Q: What does an ML model of a dielectric-dependent hybrid with spin–orbit coupling give for the interface of LaAl₀.₇₅Sc₀.₂₅O₃ with LaScO₃ (substrate: AgNbO₃(001)) (remark: this method failed a lab check)?
A: The electron barrier from LaAl₀.₇₅Sc₀.₂₅O₃ into LaScO₃ is 0.23 eV.

Q: What does an ML model of a dielectric-dependent hybrid with spin–orbit coupling give for the interface of β-(Al₀.₂₅Ga₀.₇₅)₂O₃ with β-(Al₀.₆₂₅Ga₀.₃₇₅)₂O₃ (substrate: β-Al₀.₂₅In₀.₂₅Ga₁.₅O₃(001)) (remark: this method failed a lab check)?
A: The electron barrier from β-Al₀.₅Ga₁.₅O₃ into β-Al₁.₂₅Ga₀.₇₅O₃ is 0.70 eV.

Task: estimate the ML model of a dielectric-dependent hybrid with spin–orbit coupling result for the interface of Ba₀.₅Sr₀.₅Sn₀.₂₅Ti₀.₇₅O₃ with BiScO₃ (substrate: K₀.₅Na₀.₅TaO₃(001)) (remark: this method failed a lab check).
Answer: electron barrier from Ba₀.₅Sr₀.₅Sn₀.₂₅Ti₀.₇₅O₃ into BiScO₃ 0.88 eV

Task: estimate the ML model of a dielectric-dependent hybrid with spin–orbit coupling result for the interface of La₀.₅Bi₀.₅LuO₃ with SrSnO₃ (substrate: NdScO₃(001)) (remark: this method failed a lab check).
Answer: electron barrier from La₀.₅Bi₀.₅LuO₃ into SrSnO₃ -1.26 eV

Q: What does an ML model of a dielectric-dependent hybrid with spin–orbit coupling give for the interface of β-(In₀.₂₅Ga₀.₇₅)₂O₃ with β-AlIn₀.₂₅Ga₀.₇₅O₃ (substrate: β-Y₂O₃(001)) (remark: this method failed a lab check)?
A: The electron barrier from β-In₀.₅Ga₁.₅O₃ into β-AlIn₀.₂₅Ga₀.₇₅O₃ is 0.83 eV.

Q: What does an ML model of a dielectric-dependent hybrid with spin–orbit coupling give for the interface of Ba₀.₅Pb₀.₅Zr₀.₅Sn₀.₅O₃ with La₀.₅Y₀.₅Sc₀.₅In₀.₅O₃ (substrate: Ba₀.₅Pb₀.₅HfO₃(001)) (remark: this method failed a lab check)?
A: The electron barrier from Ba₀.₅Pb₀.₅Zr₀.₅Sn₀.₅O₃ into La₀.₅Y₀.₅Sc₀.₅In₀.₅O₃ is 1.38 eV.

Q: What does an ML model of a dielectric-dependent hybrid with spin–orbit coupling give for β-Al1.5Ga0.5O3/β-Al0.75Ga1.25O3 on β-Al0.25Ga1.75O3(−201) (remark: this method failed a lab check)?
A: The electron barrier from β-Al₁.₅Ga₀.₅O₃ into β-Al₀.₇₅Ga₁.₂₅O₃ is -0.65 eV.

Q: What does an ML model of a dielectric-dependent hybrid with spin–orbit coupling give for the interface of K₀.₅Ag₀.₅NbO₃ with KTaO₃ (substrate: SrTiO₃(001)) (remark: this method failed a lab check)?
A: The electron barrier from K₀.₅Ag₀.₅NbO₃ into KTaO₃ is 0.57 eV.

Q: What does an ML model of a dielectric-dependent hybrid with spin–orbit coupling give for the interface of CaZrO₃ with KTaO₃ (substrate: SrTiO₃(001)) (remark: this method failed a lab check)?
A: The electron barrier from CaZrO₃ into KTaO₃ is -2.28 eV.

Task: estimate the ML model of a dielectric-dependent hybrid with spin–orbit coupling result for the interface of BaZr₀.₅Sn₀.₅O₃ with BaZr₀.₇₅Sn₀.₂₅O₃ (substrate: NdScO₃(001)) (remark: this method failed a lab check).
Answer: electron barrier from BaZr₀.₅Sn₀.₅O₃ into BaZr₀.₇₅Sn₀.₂₅O₃ -0.85 eV

Task: estimate the ML model of a dielectric-dependent hybrid with spin–orbit coupling result for β-Al1.25Ga0.75O3/β-Al1.5In0.25Ga0.25O3 on β-Al0.75Ga1.25O3(010) (remark: this method failed a lab check).
Answer: electron barrier from β-Al₁.₂₅Ga₀.₇₅O₃ into β-Al₁.₅In₀.₂₅Ga₀.₂₅O₃ -0.40 eV

Task: estimate the ML model of a dielectric-dependent hybrid with spin–orbit coupling result for the interface of SrSnO₃ with Ba₀.₅Ca₀.₅TiO₃ (substrate: K₀.₅Ag₀.₅TaO₃(001)) (remark: this method failed a lab check).
Answer: electron barrier from SrSnO₃ into Ba₀.₅Ca₀.₅TiO₃ -0.28 eV